{"compound": "palladium", "space_group": "Fm-3m, no. 225", "system": "dilute solid solution of iridium", "method": "ML-r2SCAN", "E_sol relative to the pure solute element [eV]": 0.46}
{"compound": "non-crystalline SiCN:H (45 at.% Si, 11 at.% C, 21 at.% N and 23 at.% H, mass density 2.283 g cm⁻³)", "method": "ML-r2SCAN", "remark": "a learned potential made the glass", "static relative permittivity ε_r": 9.2}
{"compound": "Mg2CdGa6Sn3P12", "space_group": "P-3m1, no. 164", "method": "ML-r2SCAN", "remark": "without LO-TO splitting", "highest Γ-point phonon frequency [cm⁻¹]": 391}
{"compound": "CsRhV2S7", "space_group": "Amm2, no. 38", "method": "ML-r²SCAN+U", "remark": "without LO-TO splitting", "highest Γ-point phonon frequency [cm⁻¹]": 518}
{"compound": "a-La0.8Mg0.2O1.4/1L-WS2 insulator-semiconductor interface", "method": "ML-r²SCAN with hybrid band edges", "remark": "a learned potential made the glass; this method failed a lab check", "conduction-band offset ΔE_c (barrier for electrons) [eV]": 3.42}
{"compound": "Gd2Sn2S7", "space_group": "Fd-3m, no. 227", "system": "migration of the S vacancy, ion charge: -2, path: the easiest", "method": "ML-r²SCAN on a learned potential's paths", "E_mig [eV]": 0.72}
{"compound": "non-crystalline Sc14.2Sr10.6Si11.1Al8.4O33.4N22.3", "method": "ML-r2SCAN", "remark": "a learned potential made the glass", "energy of formation [eV/atom]": -2.49}
{"compound": "calcium pyroantimonate", "space_group": "P-1, no. 2", "system": "(100) facet, from the bulk band edges", "method": "ML-HSE06", "VBM depth below vacuum [eV]": 7.65}
{"compound": "Ba3CaGe2O9", "space_group": "P-3m1, no. 164", "method": "ML-HSE06", "estimated band gap E_g [eV]": 0.00}
{"compound": "Ti2WPb", "space_group": "P4/mmm, no. 123", "method": "ML-r2SCAN", "bare plasma frequency ω_pl [eV]": 3.96}
{"compound": "a-SiO2/a-HfO2 (oxide layer: 75% Sn + 25% Ge)", "method": "ML-r2SCAN", "remark": "a learned potential made the glass; this method failed a lab check; the HfO2 is largely crystalline", "threshold voltage shift ΔV_th [V]": -0.036}
{"compound": "non-crystalline titanium-germanium-phosphorus-oxygen (9 at.% Ti, 18 at.% Ge, 2 at.% P and 71 at.% O)", "method": "ML-r²SCAN with HSE06's shift", "remark": "a learned potential made the glass; this method failed a lab check", "estimated band gap energy by the Tauc method [eV]": 4.68}
{"compound": "In in Ir at 550 K", "method": "ML-r2SCAN", "free energy of grain boundary segregation [eV]": -0.80}
{"compound": "niobium iron antimonide", "space_group": "F-43m, no. 216", "system": "Sb monovacancy (V(Sb))", "method": "ML-DD-RSH-CAM", "remark": "further charges may be stable", "acceptor ionization energy (-/0) [eV]": 0.74}
{"compound": "Al6Zn5Pt4", "space_group": "P42/m, no. 84", "method": "ML-r²SCAN+rVV10", "bulk elastic modulus [GPa]": 137}
{"compound": "Ni3Se2(10-11)/Sc2Si2O7(110) stack", "method": "ML-r²SCAN+rVV10 with HSE06 band edges", "remark": "this method failed a lab check", "Schottky barrier to the conduction band [eV]": 2.25}
{"compound": "TlKTe", "space_group": "Pnma", "system": "Gd on Tl's site", "method": "ML-HSE06", "remark": "further charges may be stable; 4f levels left out", "charge-state transition level (0/+) referenced to the VBM [eV]": 1.54}
{"compound": "Pd(100)/1L-α-In2Se3 (octahedral In down)", "method": "ML-r²SCAN+rVV10", "unrelaxed work of adhesion [J/m2]": 2.12}
{"compound": "Y2CSe", "space_group": "R3m, no. 160", "system": "(01-15) facet, from the bulk band edges", "method": "ML-HSE06", "VBM depth below vacuum [eV]": 3.76}
{"compound": "AlN(0001)–YB2 interface", "method": "ML-r²SCAN with HSE06 band edges", "remark": "this method failed a lab check", "Schottky barrier to the conduction band [eV]": 3.08}
{"compound": "Ti3V2N5", "space_group": "Fd-3m, no. 227", "method": "ML-r2SCAN", "estimated band gap E_g [eV]": 0.00}
{"compound": "Ag2Sc2Se3S", "space_group": "C2", "system": "Sc vacancy", "method": "ML-r²SCAN with HSE06 band edges", "remark": "further charges may be stable", "charge-state transition level (0/+) referenced to the VBM [eV]": 0.32}
{"compound": "non-crystalline Y19.6Ta11Al5O64.4", "method": "ML-r²SCAN+rVV10", "remark": "a learned potential made the glass", "formation energy E_f [eV/atom]": -3.54}
{"compound": "GST-147", "space_group": "P-3m1, no. 164", "method": "ML-r²SCAN+rVV10", "shear modulus G [GPa]": 23.3}